Formula	Theory	Remark	Reversible work of separation per unit interface area [J/m²]
PdI2O6 bilayer	ML-r2SCAN+rVV10	this method failed a lab check	0.80
SnPHO3 bilayer	ML-r2SCAN+rVV10	this method failed a lab check	0.32
bilayer SiP	ML-r2SCAN+rVV10	this method failed a lab check	0.25
bilayer P3Se4	ML-r2SCAN+rVV10	this method failed a lab check	0.26
Nb2O5 bilayer	ML-r2SCAN+rVV10	this method failed a lab check	0.44
SnAs2Se4 bilayer	ML-r2SCAN+rVV10	this method failed a lab check	0.33
GeRuSe4 bilayer	ML-r2SCAN+rVV10	this method failed a lab check	0.34
Ti2PTe2 bilayer	ML-r2SCAN+rVV10	this method failed a lab check	0.37
bilayer CoCl2	ML-r2SCAN+rVV10	this method failed a lab check	0.21
bilayer La2GeBr2 (group 166)	ML-r2SCAN+rVV10	this method failed a lab check	0.20
LiBrO2 bilayer	ML-r2SCAN+rVV10	this method failed a lab check	0.32
bilayer MnIn3	ML-r2SCAN+rVV10	this method failed a lab check	0.39
bilayer Sb2MoSe6	ML-r2SCAN+rVV10	this method failed a lab check	0.32
CaHI bilayer	ML-r2SCAN+rVV10	this method failed a lab check	0.23
Sr2ZnO2Br2 bilayer	ML-r2SCAN+rVV10	this method failed a lab check	0.32
bilayer RbF(H2O)2	ML-r2SCAN+rVV10	this method failed a lab check	0.55
NbTeI2 bilayer	ML-r2SCAN+rVV10	this method failed a lab check	0.26
bilayer MnSe3	ML-r2SCAN+rVV10	this method failed a lab check	0.37
PSi bilayer	ML-r2SCAN+rVV10	this method failed a lab check	0.28
CuI bilayer	ML-r2SCAN+rVV10	this method failed a lab check	0.26
bilayer BiS2	ML-r2SCAN+rVV10	this method failed a lab check	0.37
NbRuTe4 bilayer	ML-r2SCAN+rVV10	this method failed a lab check	0.37
ZrTiTe4 bilayer	ML-r2SCAN+rVV10	this method failed a lab check	0.34
VRuP4 bilayer	ML-r2SCAN+rVV10	this method failed a lab check	0.46